Approximate values from a learned model:

Crystal; Theory; Volumetric mass density [g/cm3]
amorphous Al0.68Si0.23Y0.09O1.615; an ML model of a learned potential; 2.99